Values estimated by a neural network for known or invented materials (not first-principles results):

Calculations on O5SW (space group P2_12_12_1) with ML-DFT (r2SCAN) yield a ΔHf of -1.8 eV per atom. With ML-r2SCAN+U+rVV10, we obtain for O6V2Zn (space group C2/c) a ΔHf of -2.2 eV per atom.